Rough figures, taken from calculations and perturbed at random

crystal	space group	case	functional	remark	result
tetragonal ZrSiO$_{4}$	I4$_{1}$/amd	phosphorus replacing silicon	approximate HSE06 hybrid DFT	some electrons of P_Si(-3) may be the host's own	transition level above valence band (-1/-3) 6.3 eV
4H-SiC	P63mc	Cl on C's site next to Ti on Si's site	approximate HSE06 hybrid DFT	-	binding energy (positive if they attract) (Cl_C(+1) + Ti_Si(0) → Cl_C–Ti_Si(+1)) 1.51 eV